formula, symmetry, functional, effective mass of electrons [m₀]
(NH4)2MnF5·H2O, #62, ML-r2SCAN+U+rVV10, 7